All results below come from a machine-learned surrogate that estimates what the named method would give; none is a calculation or measurement. Some random noise has been added.

The ML-HSE binding energy (positive if they attract) (between neutral defects) for B on Si's site next to Fe on Ge's site in zinc-blende SiGe (F-43m, an ordered alloy) is about 0.5 eV.
Note on interstitial manganese complexed with bromine incorporated on the silicon sublattice (Mn(i)–Br(Si)) in zinc-blende SiGe (F-43m, an ordered alloy): binding energy (positive if bound) for neutral defects with ML-HSE is 1.7 eV.
In this work, the pair binding energy (neutral pair from neutral constituents, positive if bound) for F on Si's site next to Fe on Ge's site in zinc-blende SiGe (F-43m, an ordered alloy) at the ML-HSE level is 1.65 eV.
With exchange and correlation described by ML-HSE, the sequential binding energy (energy with which the preformed neutral cluster holds one further neutral interstitial) for a complex of one vacancy and four As on adjoining lattice sites in diamond-cubic Ge (Fd-3m) after capturing the Zn interstitial is about 2.8 eV.
For a system consisting of a single Bi2V defect in diamond-cubic germanium after capturing the Au_i defect, the ML-HSE incremental binding energy (separate cluster and interstitial minus the combined complex, all neutral) is 3.09 eV.
Estimated E_bind for neutral pair from neutral constituents (> 0 is attractive) for Ba on Ge's site next to Cu on Ge's site in diamond-cubic Ge (Fd-3m) (ML-HSE): 1.50 eV.
Next is interstitial Au next to interstitial N in diamond-cubic Ge (Fd-3m), where ML-HSE puts the pairing energy for neutral defects (isolated defects minus complex) at 1.5 eV.
For the Sc(i)-P(Ge) associate in zinc-blende Si0.5Ge0.5 (modeled as an ordered alloy), the binding energy (positive if they attract) (between neutral defects) at the ML-HSE level of theory is 0.5 eV.
In ML-HSE, the binding energy E_b for neutral defects (> 0 is attractive) associated with a vacancy of Si next to Sn on Si's site in zinc-blende SiGe (F-43m, an ordered alloy) is 0.4 eV.
With ML-HSE, the incremental interstitial binding energy for one Cr atom in an interstitial position bound to the vacancy-centred S4V cluster in diamond cubic Si (Fd-3m) (remark: all defects neutral) is 0.2 eV.
With the ML-HSE functional, the binding energy Eb (energy released on pairing) for neutral defects for a pair made of an interstitial Cu atom and a substitutional La dopant in diamond-cubic Ge (Fd-3m) works out to 2.0 eV.
Based on ML-HSE, the association energy (positive = bound) for neutral pair from neutral constituents for the vacancy-Sb pair (V_Ge–Sb_Ge) in zinc-blende Si₀.₅Ge₀.₅ (F4̄3m, alloy in an ordered configuration) is estimated at 1.3 eV.
The overall binding energy for a dopant-vacancy complex of composition As2SiV in diamond-cubic Ge (Fd-3m) (remark: all defects neutral), according to ML-HSE, is 2.49 eV.
With the ML-HSE functional, the E_bind (energy released on pairing) for neutral defects for the Au(i)-S(i) associate in Si works out to 1.0 eV.
If you need the binding energy (positive if they attract) (between neutral defects) for the Zr–Mn complex (ZrGe–MnGe) in zinc-blende Si0.5Ge0.5 (long-range-ordered alloy), ML-HSE gives about 0.64 eV.
Q: What is the ML-HSE binding energy Eb for neutral pair from neutral constituents (energy cost of separating the pair) for Pd on Ge's site next to interstitial F in diamond-cubic Ge (Fd-3m)? A: 1.0 eV.
The ML-HSE association energy (neutral defects, energy cost of separating the pair) for a pair made of a substitutional La impurity and a substitutional S impurity in diamond cubic elemental silicon (#227) is about 2.4 eV.
In the case of interstitial B next to interstitial S in diamond-cubic Ge (Fd-3m), the binding energy (positive if they attract) (between neutral defects) from ML-HSE is 1.1 eV.
